Provenance: each value below was estimated by a machine-learned model emulating the named method, and none was calculated or measured. Some random noise has been added.

For Cr (110)/NbN (001) (rock salt structure) with 0.10 ML of sulfur between film and substrate (remark: this method has passed no lab check, and failed one on pairs that react), surrogate r2SCAN+rVV10 gives the impurity-modified work of separation as 1.9 J/m2.
The short answer is that the surrogate r2SCAN+rVV10 relaxed separation work (lower of the values for leaving the impurity on the film or on the substrate) for the Ir (001)/TiO2-terminated BaTiO$_{3}$ (001) (cubic perovskite structure) stack with 9.5e14 carbon atoms per square centimetre between the layers (remark: this method failed a lab check: a work of adhesion's change between two substrates) is 2.02 J/m2.
Property: work of adhesion (energy per area to part the interface into relaxed surfaces, leaving the impurity where the energy is lower); system: an overlayer of Ru (0001) on LiAlO$_{2}$ (100) (γ-LiAlO2 structure) with chlorine at 0.60 monolayer coverage at the buried interface (remark: not checked against measurements); surrogate DFT-r2SCAN value: about 0.19 J/m2.
For a system consisting of BaO (001) (rock salt structure) coated with Co (0001), with chlorine at 1/2 monolayer coverage at the boundary (remark: this method failed a lab check: a work of adhesion's change between two substrates), the surrogate r2SCAN+rVV10 relaxed film-substrate work of separation is about 0.69 J/m2.
We report the surrogate r2SCAN+rVV10 interfacial work of separation for the interface between Cu (111) and TaN-terminated TaN (11$\bar{2}$1) (ε-TaN structure) containing 8.6 aluminum atoms per square nanometre (remark: this method has passed no lab check, and failed one on pairs that react) as about 3.1 J/m2.
Result for the Cd (0001)/B-terminated Ta$_{2}$B (001) (CuAl2 structure) junction incorporating oxygen at a coverage of 0.38 ML (remark: not checked against measurements), surrogate DFT-r2SCAN level, film-substrate work of separation (including relaxation, with the impurity remaining on the surface where it is more stable): about 0.6 J/m2.
